Rough figures, taken from calculations and perturbed at random

{"compound": "α-quartz SiO2", "system": "P substituting for Si as a nearest neighbour of N at a site normally held by O", "method": "approximate HSE06", "remark": "the host may rearrange around N_O–P_Si(-2)", "0/-2 level relative to the VBM [eV]": 7.02}
{"compound": "2H-WSe2", "system": "O at a site normally held by Se adjacent to a vacancy left by a missing W atom", "method": "approximate HSE06", "ε(-2/-3) above the valence band maximum [eV]": 0.7}
{"compound": "4H-SiC", "system": "B on C's site next to Be on Si's site", "method": "approximate HSE06", "remark": "B_C–Be_Si(+3) can rearrange into a lower defect; B_C–Be_Si(+2) can rearrange into a lower defect; B_C–Be_Si(+2) has rearranged away from the named sites; B_C–Be_Si can rearrange into a lower defect", "+3/+2 level, VBM-referenced [eV]": 0.4}
{"compound": "wurtzite GaN", "system": "oxygen atom occupying a nitrogen site paired with a N_i interstitial", "method": "approximate HSE06", "remark": "O_N–N_i(-2) has rearranged away from the named sites", "transition level above valence band (0/-2) [eV]": 2.96}
{"compound": "alpha-quartz GeO2", "space_group": "P3121", "system": "Al on Ge's site", "method": "approximate HSE06", "ε(+1/0) above the valence band maximum [eV]": 0.61}
{"compound": "Si2N2O", "space_group": "Cmc21", "system": "complex of an Al_Si substitution and a V_O vacancy", "method": "approximate HSE06", "E(+1/-1) − E_VBM [eV]": 1.96}
{"compound": "monoclinic ZrO2", "system": "Sr on Zr's site next to a vacancy of O", "method": "approximate HSE06", "(0/-1) level measured from the valence band maximum [eV]": 4.4}
{"compound": "rutile SnO2", "system": "1NN complex of one In atom in place of a host Sn atom with In at a site normally held by Sn", "method": "approximate HSE06", "0/-1 level relative to the VBM [eV]": 0.25}
{"compound": "ferroelectric orthorhombic HfO2", "system": "N-on-O substitution and an extra H atom between lattice sites side by side", "method": "approximate HSE06", "remark": "the host may rearrange around N_O–H_i(+6); N_O–H_i(+6) may not be converged", "ε(+6/+4) − E_V [eV]": 1.21}
{"compound": "θ-Al2O3", "system": "one N atom in place of a host O atom with the V_Al defect as its nearest neighbour", "method": "approximate HSE06", "remark": "N_O–v_Al(-3) may not be converged; N_O–v_Al can rearrange into a lower defect", "transition level above valence band (-2/-3) [eV]": 3.34}
{"compound": "ZrSiO4", "space_group": "I41/amd", "system": "Si vacancy", "method": "approximate HSE06", "remark": "the host may rearrange around v_Si(-1); v_Si can rearrange into a lower defect", "thermodynamic -1/-4 level above the valence band [eV]": 2.71}
{"compound": "cubic BN", "system": "one Mg atom in place of a host B atom next to a vacancy on the B sublattice", "method": "approximate HSE06", "remark": "Mg_B–v_B(-4) may not be converged; Mg_B–v_B can rearrange into a lower defect", "ε(-3/-4) referenced to the valence band edge [eV]": 4.94}
{"compound": "β-Si3N4", "system": "first-neighbour pair formed by one P atom in place of a host Si atom and Si occupying one N site", "method": "approximate HSE06", "remark": "P_Si–Si_N(-1) can rearrange into a lower defect; P_Si–Si_N(-2) can rearrange into a lower defect; P_Si–Si_N can rearrange into a lower defect", "ε(-1/-2) above the valence band maximum [eV]": 4.68}
{"compound": "zinc-blende ZnS", "system": "Zn vacancy adjacent to the Zn vacancy", "method": "approximate HSE06", "remark": "v_Zn–v_Zn(+1) can rearrange into a lower defect; the host may rearrange around v_Zn–v_Zn(+1); v_Zn–v_Zn(0) can rearrange into a lower defect; v_Zn–v_Zn can rearrange into a lower defect", "ε(+1/0) referenced to the valence band edge [eV]": 0}
{"compound": "bixbyite In2O3", "space_group": "Ia-3", "system": "complex of Zn at an In site and a vacancy on the In site", "method": "approximate HSE06", "remark": "the host may rearrange around Zn_In–v_In(0)", "(0/-1) level measured from the valence band maximum [eV]": 1.65}
{"compound": "wurtzite AlN", "space_group": "P63mc", "system": "germanium on the aluminum site next to a Zr_Al substitution", "method": "approximate HSE06", "ε(0/-1) referenced to the valence band edge [eV]": 4.27}
{"compound": "Si-I", "system": "Pt substituting for Si adjacent to an extra Si atom between lattice sites", "method": "approximate HSE06", "remark": "Pt_Si–Si_i(+1) has rearranged away from the named sites; Pt_Si–Si_i(0) has rearranged away from the named sites", "transition level above valence band (+1/0) [eV]": -0.16}
{"compound": "rutile TiO2", "system": "Ga atom occupying a Ti site next to a H interstitial", "method": "approximate HSE06", "remark": "sensitive to the host's soft mode", "transition level for 0/-1 relative to the VBM [eV]": 3}
{"compound": "C", "space_group": "Fd-3m", "system": "P in place of one C atom beside an As atom occupying a C site", "method": "approximate HSE06", "remark": "As_C–P_C(-1) has rearranged away from the named sites; the host may rearrange around As_C–P_C(-1); As_C–P_C(-2) has rearranged away from the named sites; the host may rearrange around As_C–P_C(-2)", "transition level above valence band (-1/-2) [eV]": 5.46}
{"compound": "Hf0.5Zr0.5O2 in hafnia's polar orthorhombic form, with Hf and Zr in alternate (001) planes", "system": "La on Hf's site next to W on Hf's site", "method": "approximate HSE06", "thermodynamic 0/-1 level above the valence band [eV]": 3.71}